# Predictions of a model fitted to DFT for materials that may not exist

C8H12N6O3 (P-1, #2); ML-r2SCAN+rVV10; hole mass: 8.3 m_e
RuK2O3 (P63/m, #176); ML-PBEsol; static dielectric constant: 7.3
Mg solute in Ni at 800 K; ML-r2SCAN; free energy of segregation to grain boundaries: -0.55 eV
Co5Mn24 (P1, #1); ML-r2SCAN; bulk modulus: 88 GPa
Fe2Sb2O7 (Fd-3m, #227), at T = 300 K; ML-r2SCAN+U; isotopically pure lattice thermal conductivity: 2.78 W/(m K)
GaSbO4·H2O (P-1, #2); ML-DD-r2SCANH with spin-orbit coupling; predicted band gap: 5.57 eV
Ca2Al2GeO7 (P21), (102) surface; ML-r2SCAN+rVV10; ionization energy: 6.09 eV
Zr11P4S24 (C2/m, #12), S diffusion via vacancies, path: the easiest; ML-r2SCAN+rVV10 on a learned potential's paths; migration barrier: 1.39 eV
ScAl3 on AlAs(110); ML-r2SCAN; interface energy: 0.85 J/m²
Ga2ZnLiSbS6 (C2/c, #15); ML-TASK; predicted band gap: 2.73 eV
ScYSrS4 (Pnma, #62), temperature: 300; ML-r2SCAN; mean lattice thermal conductivity with one isotope of each element at 300 K by the Boltzmann equation in r2SCAN: 2.70 W/(m K)
SrxCa1−xSnO3 (x = 0.5)/AgSbO3 heterojunction (substrate: NdGaO3(001)); an ML model of a dielectric-dependent hybrid+SOC (remark: this method failed a lab check); hole barrier from the first layer into the second: -1.34 eV